Formula	Theory	Remark	Predicted band gap including tail states [eV]
non-crystalline (Sc2O3)0.35(GeO2)0.601(Y2O3)0.049	ML-HSE	a learned potential made the glass	4.96